Surrogate-model predictions

formula	case	theory	result
4H-SiC	B replacing a Si atom paired with interstitial Cl	ML-predicted HSE06	binding energy (positive if they attract) (B_Si(-1) + Cl_i(+1) → B_Si–Cl_i(0)) 1.86 eV
alpha-Al2O3	nearest-neighbor pair of interstitial nickel and a beryllium atom at an interstitial site	ML-estimated HSE06	binding energy (attraction positive) for Be_i(+2) + Ni_i(+3) → Be_i–Ni_i(+5) -2.03 eV